Estimates for ideal, clean interfaces

## MgCu2-type ScNi<sub>2</sub>(100)/monoclinic TiS<sub>3</sub>(001)
surrogate r2SCAN+rVV10 results
remark: this method failed a lab check: work of separation
work of separation: 3.7 J/m²

## monoclinic TaSe<sub>3</sub>(10-2)/body-centered cubic Mo(100)
surrogate r2SCAN+rVV10 results
work of separation: 2.56 J/m²

## cubic TmAu(110)/trigonal SrMg<sub>2</sub>Bi<sub>2</sub>(10-11)
surrogate r2SCAN+rVV10 results
remark: this method failed a lab check: work of separation
work of separation: 1.17 J/m²

## Cmcm Zr3AlN(010) on Cmcm TaB(001)
surrogate r2SCAN+rVV10 results
work of separation: 5.34 J/m²

## R-3c Zr3O(10-11) on I4/mmm ZrH2(101)
surrogate r2SCAN+rVV10 results
work of separation: 2.37 J/m²

## hexagonal La(0001)/cubic Pd<sub>3</sub>Sn(111)
surrogate r2SCAN+rVV10 results
work of separation: 2.93 J/m²

## CoAl(110) on LiF(001) (rock salt structure)
surrogate r2SCAN+rVV10 results
remark: this method failed a lab check: a work of adhesion's change between two substrates
work of separation: 0.34 J/m²

## tetragonal TiAl(110)/tetragonal FePt(100)
surrogate r2SCAN+rVV10 results
work of separation: 4.83 J/m²

## tetragonal BaSrTi<sub>2</sub>O<sub>6</sub>(100) [perovskite (110)]/rhombohedral MoS<sub>2</sub>(0001)
surrogate r2SCAN+rVV10 results
work of separation: 0.39 J/m²

## D0a Cu<sub>3</sub>Al(100)/trigonal SiO<sub>2</sub>(01-11)
surrogate r2SCAN+rVV10 results
remark: this method failed a lab check: work of separation
work of separation: 1.43 J/m²

## rutile-type RuO<sub>2</sub>(100)/Co2Si-type Ni<sub>2</sub>Ge(001)
surrogate r2SCAN+rVV10 results
work of separation: 2.42 J/m²

## NaCl-type ThP(100)/tetragonal BaNb<sub>7</sub>O<sub>9</sub>(001)
surrogate r2SCAN+rVV10 results
work of separation: 1.99 J/m²

## cubic YIr<sub>2</sub>(111)/cubic Cu<sub>3</sub>Au(100)
surrogate r2SCAN+rVV10 results
work of separation: 3.38 J/m²

## cubic CoSi(111)/trigonal CaMg<sub>2</sub>Sb<sub>2</sub>(0001)
surrogate r2SCAN+rVV10 results
remark: this method failed a lab check: work of separation
work of separation: 1.94 J/m²

## tetragonal ZrAl<sub>3</sub>(001)/cubic ZrC(100)
surrogate r2SCAN+rVV10 results
work of separation: 2.12 J/m²

## tetragonal InGaAs<sub>2</sub>(001) [zincblende (100)]/cubic Mg<sub>3</sub>P<sub>2</sub>(100)
surrogate r2SCAN+rVV10 results
work of separation: 1.03 J/m²

## tetragonal Sn(110)/cubic SrMg(100)
surrogate r2SCAN+rVV10 results
work of separation: 1.84 J/m²

## tetragonal MoO<sub>2</sub>(001)/tetragonal Fe<sub>2</sub>B(001)
surrogate r2SCAN+rVV10 results
work of separation: 2.99 J/m²

## hexagonal WC(10-10)/hexagonal KSnAs(10-10)
surrogate r2SCAN+rVV10 results
remark: this method failed a lab check: work of separation
work of separation: 1.47 J/m²

## cubic SrHg(111)/body-centered cubic V(111)
surrogate r2SCAN+rVV10 results
work of separation: 2.32 J/m²

## cubic TiIr<sub>3</sub>(111)/hexagonal Tm(0001)
surrogate r2SCAN+rVV10 results
work of separation: 4.39 J/m²

## orthorhombic Ir<sub>2</sub>Si(010)/orthorhombic Ca<sub>2</sub>Ge(011)
surrogate r2SCAN+rVV10 results
remark: this method failed a lab check: work of separation
work of separation: 2.4 J/m²

## rhombohedral SrZrN<sub>2</sub>(10-14)/orthorhombic CaSO<sub>4</sub>(010)
surrogate r2SCAN+rVV10 results
work of separation: 0.64 J/m²

## tetragonal SrGa<sub>4</sub>(101)/rhombohedral Ti<sub>5</sub>Al<sub>2</sub>C<sub>3</sub>(0001)
surrogate r2SCAN+rVV10 results
work of separation: 3.28 J/m²